Machine-learning estimates for possibly hypothetical materials (not simulated directly).

When Pr6TeWSe6S6Cl6 in P63/m is calculated with ML-DFT-r2SCAN, the mean phonon frequency is 163 1/cm.